Estimated by a model fitted to DFT

LaNi2 (100) [Fd-3m]/MgV2O6 (10-1) [C2/m] | ML-estimated r2SCAN+rVV10 (remark: this method failed a lab check: work of separation) | work of separation per unit area 2.8 J m-2